Rough figures, taken from calculations and perturbed at random

Task: estimate the approximate HSE06 result for a silicon-on-hafnium substitution next to a vacant oxygen site in monoclinic hafnium dioxide (P2$_{1}$/c) (remark: some electrons of Si_Hf–v_O(-4) may be the host's own; some electrons of Si_Hf(-2) may be the host's own).
Answer: association energy (Si$_\text{Hf}$[2-] + Va$_\text{O}$[2-] -> (Si$_\text{Hf}$-Va$_\text{O}$)[4-], positive if bound) 0.86 eV